Estimated by a model fitted to DFT

{"formula": "θ-aluminium oxide", "sg": "C2/m, no. 12", "case": "interstitial iodine diffusion, q = +3", "xc": "ML-HSE", "migration barrier [eV]": 1.26}